# Estimates from a network trained on simulations for known or invented materials

Hf4FePd3 (P4/mmm) | ML-r2SCAN | bulk-to-shear modulus ratio: 3.44
SrMgCuGe (Amm2) | ML-r2SCAN | bulk-to-shear modulus ratio: 1.57
Y2GeO5 (Pnma) | ML-r2SCAN | bulk-to-shear modulus ratio: 1.96
Ca6RhBi2 (P-62m) | ML-r2SCAN | bulk-to-shear modulus ratio: 1.67
ordered AgGe0.5Sn0.5S2 (Pmn21) | ML-r2SCAN | bulk-to-shear modulus ratio: 3.11
Hf4SeLa (R-3m) | ML-r2SCAN | bulk-to-shear modulus ratio: 1.86
V8Al3 (C2/m) | ML-r2SCAN | bulk-to-shear modulus ratio: 1.74
Na14P2O3N6 (P-3) | ML-r2SCAN | bulk-to-shear modulus ratio: 1.60